{"compound": "interface between crystalline Ti3Ir and a-HfO2", "method": "ML-r2SCAN", "remark": "a learned potential made the glass", "rigid work of separation [J/m^2]": 4.31}